Rough figures, taken from calculations and perturbed at random

Formula  Space group  Case  Theory  Remark  Result
gallium mononitride  -  Fe–Sn complex (FeGa–SnGa)  approximate HSE06  -  binding energy of the complex for (Fe(Ga)–Sn(Ga))⁰ from Fe(Ga)¹⁻ + Sn(Ga)¹⁺ (energy released on pairing) 0.66 eV
ferroelectric orthorhombic hafnium(IV) oxide  -  N–vacancy complex (NO–VO)  approximate HSE06  the host may rearrange around N_O–v_O(+7); N_O–v_O(+7) may not be converged; the host may rearrange around N_O(+7); N_O(+7) may not be converged; a level of N_O–v_O may be missing  binding energy of the complex for Fermi level at the host's own trapped hole's level (energy released on pairing) -1.34 eV
β-gallium sesquioxide  C2/m, no. 12  Ca–Zr complex (CaGa–ZrGa)  approximate HSE06  -  binding energy of the complex for neutral pair from neutral constituents (energy released on pairing) 4.43 eV
bixbyite diindium trioxide  -  F–vacancy complex (FO–VIn)  approximate HSE06  -  binding energy of the complex for neutral pair from neutral constituents (energy released on pairing) 1.71 eV
m-zirconium(IV) oxide  -  Ga–Si complex (GaZr–SiZr)  approximate HSE06  -  binding energy of the complex for (Ga(Zr)–Si(Zr))¹⁻ from Ga(Zr)¹⁻ + Si(Zr)⁰ (energy released on pairing) 0.5 eV
hafnium zirconate  Pc, no. 7  C–La complex (CO–LaHf), ordered alloy  approximate HSE06  the host may rearrange around C_O–La_Hf(+5); C_O–La_Hf(+5) may not be converged; the host may rearrange around C_O(+6); C_O(+6) may not be converged  binding energy of the complex for (C(O)–La(Hf))⁵⁺ from C(O)⁶⁺ + La(Hf)¹⁻ (energy released on pairing) 1.73 eV
4H-carborundum  P6_3mc, no. 186  P–S complex (PC–SC)  approximate HSE06  -  binding energy of the complex for (P(C)–S(C))³⁺ from P(C)¹⁺ + S(C)²⁺ (energy released on pairing) -0.77 eV
aluminium nitride  -  Hf–Mg complex (HfAl–MgAl)  approximate HSE06  -  binding energy of the complex for Fermi level at the valence band maximum (energy released on pairing) -0.03 eV